At the ML-r2SCAN+U level, Pd2ZrO6 (P42/m) shows a bulk elastic modulus of 177 GPa. At the ML-r2SCAN+rVV10 level, IrO2(100) covered by K(110) (remark: this method failed a lab check) shows an ideal work of separation of 2.1 J/m^2.